Estimates, from a fitted model

Columns: ML-estimated average atomic volume [Å³]; ML-estimated thermal conductivity k [W/(m K)]
KBi(WO3)2 (Pnma) 14.4 3.80
CoHLiO₅Ta 9.4 2.33
AuFN₂Ni₂ 11.8 11.8
Mn2S 13.9 3.54
Nd6V23 17.5 6.4
CsHf6H4N2Cl3O3 15.4 7.4
K2PdN4Cl2O8 16.7 1.47
H₈AuC₂N₀.₉₉As₀.₀₁Cl₄O 13.7 1.00